Estimates for ideal, clean interfaces

half-Heusler TmNiSb (110)/tetragonal Ba2PbO4 (001) stack | ML-r2SCAN+rVV10 | W_sep 1.8 J/m2
fcc Cu (110)/orthorhombic Ni3B (010) stack | ML-r2SCAN+rVV10 | W_sep 4.2 J/m2